Estimates, from a fitted model

Each compound, then its ML-estimated phonon thermal conductivity [W m⁻¹ K⁻¹]
CuIn$_{0.9}$Al$_{0.1}$Te$_{2}$: 3.83
As2 Ca1 Mn1: 3.44
Nd1 O1 P1 Si1: 6.4
BaMg2As2 (space group P-3m1): 5.2
Al2 Ca2 Pb1: 2.63
B2 Fe1 Te1: 17.8
Se$_{0.05}$S$_{0.95}$: 1.92
Cr1 Lu1 Sn1 (space group F$\bar{4}$3m, No. 216): 5.1
SrMg2Bi2: 4.03
Ag3 Ge1 P7 (space group P2$_{1}$/m, No. 11): 1.74
Hf1 Pr2 S5: 1.70
Co6 K6 Sb8 Sr3: 1.70
Bi6 Ca5 Zn2 (space group Pnma, No. 62): 1.06
Ge3 P2 Sb1: 6.2
Zr$_{0.2}$Ce$_{0.91}$Fe$_{3.8}$Sb$_{11.97}$: 1.43
Nb0.1215Ta0.6885IrN: 12.5
Al1 Co2 W1 (space group Fm$\bar{3}$m, No. 225): 17.6
Cd1 Sb2 Sn1: 2.74
GeCu$_{2}$S$_{1.25}$Te$_{0.75}$: 2.36
Bi2 Ni1 Se1: 1.81
EuCa2Sb2 (space group P-3m1): 2.11
As1 Pt1 Sm1 (space group P6$_{3}$/mmc, No. 194): 2.75
Ge1 Sn1 Te3 (space group R$\bar{3}$, No. 148): 0.83
S1 Sb2: 0.99